All values below are estimates from a machine-learned model of what the named method would give, not calculations or measurements. Some random noise has been added.

ML-predicted r2SCAN | an interface holding 4.2e14 atoms/cm² of O between Pt(111) and rutile-type GeO2(110) (remark: not checked against measurements) | relaxed work of separation | about 0.6 J/m2
For a system consisting of Sb at a site normally held by Be in the first coordination shell of a single Ru atom replacing Be in BeO, the ML-predicted HSE06 binding energy (neutral pair relative to its separate neutral parts, positive if bound) is about 2.1 eV.
The interfacial segregation energy for a single Zr interstitial at the plane of contact between YCu5 and Si(001) (remark: an idealized interface), according to ML-predicted r2SCAN, is -2.9 eV.
Using ML-predicted r2SCAN, we find that the relaxed work of separation for the interface between Pd(001) and ZrO2(101) (tetragonal zirconia structure) containing Cl at a dose of 8.8e14 cm^-2 (remark: not checked against measurements) is 0.1 J/m2.
Our ML-predicted HSE06 estimate of the defect-pair binding energy (all species neutral, positive for attraction) for a defect pair in zinc-blende ZnS with Sb occupying one S site next to one Be atom in place of a host Zn atom is about 0.6 eV.
[ML-predicted r2SCAN+rVV10] The work of adhesion (energy per area to part the interface into relaxed surfaces, leaving the impurity where the energy is lower) for the interface between Cr(110) and N-ended TaN(11-21) (ε-TaN structure) containing 1.3e15 C atoms per square centimetre (remark: this method has passed no lab check, and failed one on pairs that react) is 2.4 J/m².
